compound; symmetry; system; theory; remark; result
CuF6N2O4Zn; P2_1/c, No. 14; -; ML-HSE06; -; estimated electronic band gap 4.31 eV
C3O9Y2; I2_13, No. 199; substitutional zirconium on the yttrium site; ML-HSE06; further charges may be stable; (+1/0) level relative to the valence band maximum 5.39 eV
Si0.74Ta0.17Mg0.09O2 glass; -; -; ML-r²SCAN; a learned potential made the glass; energy of formation per atom -2.91 eV/atom
Mn2Cu8SiGe; P4/mmm; (001) surface; ML-r²SCAN; -; surface energy 1.42 J m-2
GeN4PtZn2; Pmn2_1, No. 31; -; ML-r²SCAN; -; average electron effective mass 0.54 m_e
CuN3W2; P-6m2, No. 187; -; ML-r²SCAN; -; bulk modulus B0 293 GPa
CaO4Ta2; Pbcm, No. 57; -; ML-HSE06; -; estimated electronic band gap 2.14 eV
Ca5O24Pb3Zr8; Pmc2_1, No. 26; -; ML-HSE06; -; estimated electronic band gap 4.46 eV
Y2MgSnO6; C2; -; ML-r2SCAN+U; -; estimated electronic band gap 4.08 eV
InNb3O12Sn2; P-1, No. 2; -; ML-r2SCAN+U; -; average electron effective mass 2.24 m_e
Ni(100)/1L-WSi2N4 junction; -; -; ML-r2SCAN+rVV10; -; unrelaxed work of separation W_sep 0.78 J m-2
AgMnSe4SnZn; I-4, No. 82; -; ML-r2SCAN+rVV10; without LO-TO splitting; highest-frequency Γ mode without LO–TO splitting 221 cm-1